* NiFe2Cl6 (space group P21): ML-r2SCAN+U+rVV10 hole mass 15.5 m_e
* ScGaAl2O6 (space group C2/c): ML-r²SCAN hole mass 2.62 m_e